| Formula | Space group | Functional | Result |
|---|---|---|---|
| Ca3Au4Ge4 | Immm | ML-r²SCAN | average interband ε₂ between 800 and 2500 nm 27.9 |
| MnCoMgGa | F-43m | ML-r²SCAN | lowest plasmon energy ħω_pl 15.0 eV |
| pyrochlore ruthenate Eu2Ru2O7 | - | ML-r²SCAN | energy by which FM order is favored over the best competing order -5 meV per magnetic atom |
| HBC | P-6m2 | ML-HSE06 | estimated direct band gap 2.74 eV |